Machine-learning estimates, not calculations

[ML-predicted r²SCAN+rVV10] hexagonal Co(0001)/rhombohedral BaTiF6(01-12) interface (remark: this method failed a lab check: work of separation): work per unit area to separate the interface into two free surfaces = 0.4 J m⁻²
[ML-predicted r²SCAN+rVV10] face-centered cubic Pt(100)/orthorhombic BaZnOS(010) interface (remark: this method failed a lab check: work of separation): work per unit area to separate the interface into two free surfaces = 1.8 J m⁻²
[ML-predicted r²SCAN+rVV10] orthorhombic Pd2B(101)/tetragonal Nb5Ge3(101) interface: work per unit area to separate the interface into two free surfaces = 3.8 J m⁻²
[ML-predicted r²SCAN+rVV10] Pnma Pt2Ge3(100) on R-3m GaGeTe(0001) (remark: this method failed a lab check: work of separation): work per unit area to separate the interface into two free surfaces = 0.7 J m⁻²
[ML-predicted r²SCAN+rVV10] matlockite-type BaHCl(001)/cubic BP(110) interface: work per unit area to separate the interface into two free surfaces = 0.3 J m⁻²
[ML-predicted r²SCAN+rVV10] cubic YbHg(100)/tetragonal BaSrTi2O6(110) [perovskite (100)] interface (remark: this method failed a lab check: work of separation): work per unit area to separate the interface into two free surfaces = 2.7 J m⁻²
[ML-predicted r²SCAN+rVV10] orthorhombic inverse perovskite Sr3SiO(100)/orthorhombic SrGd2O4(001) interface: work per unit area to separate the interface into two free surfaces = 1.1 J m⁻²
[ML-predicted r²SCAN+rVV10] cubic ZrC(100)/hexagonal NbSi2(10-11) interface: work per unit area to separate the interface into two free surfaces = 2.5 J m⁻²
[ML-predicted r²SCAN+rVV10] C2/c Ta2O5(100) on Fm-3m Mg2Sn(111): work per unit area to separate the interface into two free surfaces = 0.9 J m⁻²
[ML-predicted r²SCAN+rVV10] monoclinic TaON(100)/orthorhombic CdP2(010) interface: work per unit area to separate the interface into two free surfaces = 0.7 J m⁻²
[ML-predicted r²SCAN+rVV10] monoclinic Pd7Se2(10-1)/scheelite-type CaWO4(001) interface (remark: this method failed a lab check: work of separation): work per unit area to separate the interface into two free surfaces = 0.7 J m⁻²
[ML-predicted r²SCAN+rVV10] cubic PdCu3(100)/cubic YPd3(100) interface: work per unit area to separate the interface into two free surfaces = 3.5 J m⁻²
[ML-predicted r²SCAN+rVV10] face-centered cubic Al(110)/cubic Mo3Si(110) interface: work per unit area to separate the interface into two free surfaces = 4.7 J m⁻²
[ML-predicted r²SCAN+rVV10] CsCl-type TbMg(110)/cubic ScS(100) interface: work per unit area to separate the interface into two free surfaces = 1.5 J m⁻²
[ML-predicted r²SCAN+rVV10] Zr(0001) on BaO-ended BaTiO3(001) (cubic perovskite structure) (remark: this method failed a lab check: a work of adhesion's change between two substrates): reversible work per unit area to separate the interface into two free surfaces = 1.5 J m⁻²
[ML-predicted r²SCAN+rVV10] orthorhombic CaAg(010)/α-Ti3AlC2(0001) interface: work per unit area to separate the interface into two free surfaces = 2 J m⁻²